{"formula": "Mg7NbV8O24", "sg": "Cmm2, #35", "case": "Mg–V exchange defect, charge: 0", "xc": "ML-r2SCAN+U", "formation energy of a close antisite pair [eV]": 0.25}
{"formula": "BiGeAsO6", "sg": "P312", "xc": "ML-hybrid DFT (HSE06)", "electronic contribution to the dielectric constant": 4.36}
{"formula": "ZrTaC2", "sg": "P4/mmm, #123", "case": "(111) face", "xc": "ML-DFT (r2SCAN)", "vacuum work function [eV]": 3.45}
{"formula": "amorphous SiO2/HfO2 gate stack with 75% Ga–25% Nb oxide dipole layer", "xc": "ML-DFT (r2SCAN)", "remark": "a learned potential made the glass; this method failed a lab check; the HfO2 is largely crystalline", "threshold-voltage change (ΔV_TH) [V]": 0.090}
{"formula": "cubic PbTe(110) contacted by hexagonal NbSe2(0001)", "xc": "ML-r2SCAN+rVV10 with HSE06 band edges", "remark": "this method failed a lab check", "electron barrier height [eV]": 0.50}
{"formula": "tin", "sg": "Im-3m, #229", "case": "isolated S solute atom", "xc": "ML-DFT (r2SCAN)", "enthalpy of solution from the pure element [eV]": 0.09}
{"formula": "1L PdSe2/Sn(100) interface", "xc": "ML-r2SCAN+rVV10 with HSE06 band edges", "remark": "this method failed a lab check", "electron barrier height [eV]": 0.69}
{"formula": "Sr2Ti3O8", "sg": "C2/m, #12", "case": "Cr substituting for Ti (Cr_Ti)", "xc": "ML-hybrid DFT (HSE06)", "remark": "further charges may be stable", "(+/0) defect level above the top of the valence band [eV]": 1.54}